1L-MoSi2N4 supported on As (01-12) by ML-r2SCAN+rVV10 → energy per unit area to separate the interface into unrelaxed slabs 0.32 J/m^2
1L-BiOI supported on TaSe2 by ML-r2SCAN+rVV10 → energy per unit area to separate the interface into unrelaxed slabs 0.24 J/m^2
1L-Sb2Te3 supported on CuZn (110) by ML-r2SCAN+rVV10 → energy per unit area to separate the interface into unrelaxed slabs 0.82 J/m^2
1L-α-In2Se3 (tetrahedral In down) supported on NiSi2 (110) by ML-r2SCAN+rVV10 → energy per unit area to separate the interface into unrelaxed slabs 0.33 J/m^2